Values estimated by a neural network for real and hypothetical materials (not simulated directly)

According to ML-r2SCAN+U, rhombohedral Ni4KO8 (#166) has a predicted energy band gap of 0.4 eV.
At the ML-r2SCAN+U level, monoclinic CuAgF5 (#12) shows a m_e* of 1.4 mₑ.
At the ML-r²SCAN level, orthorhombic ScPbO2Br (#63) shows a static dielectric constant of 21.
At the ML-HSE06 level, the H(i) defect in rhombohedral CoAgS2 (#160) (remark: further charges may be stable) shows a (1+/0) donor level above the valence band of 1.1 eV.
At the ML-r²SCAN level, amorphous tin zinc silicon gallium oxide (Sn0.38Zn0.37Si0.18Ga0.07O1.595) (remark: a learned potential made the glass) shows a static relative permittivity ε_r of 12.
At the ML-r2SCAN+rVV10 with HSE06 band edges level, the interface between Cu3Au (111) and BN (110) (zinc blende structure) shows an electron barrier height of 2.6 eV.
At the ML-HSE06 level, S vacancy in Ag2In2Te3S (C2) (remark: further charges may be stable) shows a (0/1−) acceptor level above the valence band of 1.0 eV.
According to ML-HSE06, the Sn(Sb) defect in half-Heusler NiYSb (remark: further charges may be stable) has a (0/1−) acceptor level above the valence band of 0.0 eV.
At the ML-HSE06 level, Ag2GeTeS2 (Cc) shows a predicted energy band gap of 1.3 eV.
According to ML-r2SCAN with HSE06 band edges, a Rh3Te2/CdS (000-1) Schottky contact (remark: this method failed a lab check) has an electron barrier height of 0.7 eV.
According to ML-r2SCAN+rVV10, trigonal ScBiO2 (#147) has a predicted energy band gap of 0.0 eV.
According to an ML model of a dielectric-dependent hybrid with spin–orbit coupling, the LaScxY1−xO3 (x = 0.5)/PbZrxSn1−xO3 (x = 0.5) interface (substrate: Ca0.5Pb0.5Sn0.5Ti0.5O3(001)) (remark: this method failed a lab check) has a CBO (PbZr0.5Sn0.5O3 relative to LaSc0.5Y0.5O3) of -2.7 eV.
At the ML-HSE06 level, a-Se-Bi (14 at.% Bi, balance Se) (remark: a learned potential made the glass) shows a predicted band gap E_g excluding band-tail states of 1.7 eV.
According to ML-r²SCAN, Y solute in hcp Co at 900 K has a grain-boundary segregation free energy ΔG_seg of -1.3 eV.
According to ML-r²SCAN, Li3Hf3Zr4Fe3Pt3 (Cm) has a ħω_p of 2.0 eV.
At the ML-r²SCAN level, tetragonal Rh2RuV (#123) shows a bulk elastic modulus of 288 GPa.
According to ML-r²SCAN, monoclinic Pt4La11Si6 (#12) has a ħω_p of 1.5 eV.
According to ML-r²SCAN, amorphous Fe21Zr62Nb17 (remark: a learned potential made the glass; the modulus is about 15% above a fully relaxed glass's) has a modulus of elasticity in tension of 71 GPa.
At the ML-r2SCAN+rVV10 level, the interface between Pt (001) and TiC (001) (rock salt structure) (remark: this method failed a lab check) shows an interfacial work of separation of 3.6 J/m^2.
According to ML-r2SCAN with HSE06's shift, amorphous silicon bismuth lanthanum oxide (Si0.5Bi0.3La0.2O1.75) (remark: a learned potential made the glass; this method failed a lab check) has a predicted Tauc optical gap of 4.3 eV.
According to ML-r²SCAN, hexagonal Bi2PtHf6 (#189) has a ħω_p of 3.3 eV.
According to ML-r²SCAN, cubic Tm2O3 (#206) (remark: without LO-TO splitting) has a top zone-centre optical mode of 610 cm-1.
According to ML-r²SCAN, the neutral V(Sn) defect in hexagonal SnNb2N (#194) (μ_Sn at the Sn-rich limit) has an energy of formation of 0.9 eV.
At the ML-r²SCAN level, the (100) facet of tetragonal Al2Ca3Te6 (#139) shows a surface energy γ of 0.3 J/m^2.